Machine-learning estimates, not calculations

Task: estimate the estimated HSE06 result for S(C) diffusing via V(C) with charge -1 in 4H-SiC.
Answer: migration barrier 3.52 eV

Task: estimate the ML-predicted HSE06 result for mobile interstitial S in charge state -2 in wurtzite GaN.
Answer: migration barrier 1.35 eV

Q: What does ML-HSE06 give for C substituting As and migrating via a As vacancy, q = -2 in zinc-blende GaAs?
A: The energy barrier for diffusion (excluding formation) is 2.38 eV.

Task: estimate the estimated r2SCAN result for the -3 state of Mn_Al bound to a nearest-neighbour Al vacancy in Al2O3 (corundum).
Answer: hopping barrier for long-range diffusion 2.45 eV

Task: estimate the surrogate HSE06 result for W interstitial [+1] in ZrO2 in P21/c (monoclinic).
Answer: long-range migration barrier 2.98 eV

Task: estimate the surrogate r2SCAN result for Nb interstitial [+1] in Si (diamond-cubic).
Answer: activation energy for migration 2.02 eV

Q: What does ML-r2SCAN give for Bi in interstitial configuration with charge -1 in MgO (rock-salt)?
A: The rate-limiting migration barrier is 0.99 eV.

Task: estimate the surrogate HSE06 result for interstitially diffusing Zr in charge state +2 in SrTiO3 (tetragonal).
Answer: migration enthalpy 2.08 eV

Task: estimate the ML-r2SCAN result for As_Cu + V_Cu complex in Cu (fcc).
Answer: migration barrier 0.85 eV

Q: What does estimated r2SCAN give for H on interstitial sites in NiSi2 in Fm-3m (fluorite-type)?
A: The diffusion barrier is 0.36 eV.

Q: What does ML-r2SCAN give for Re substituting N and migrating via a N vacancy in rock-salt TiN?
A: The migration barrier is 4.16 eV.

Q: What does estimated r2SCAN give for the Au interstitial with charge 0 in BN in P63/mmc (hexagonal)?
A: The hopping barrier for long-range diffusion is 0.27 eV.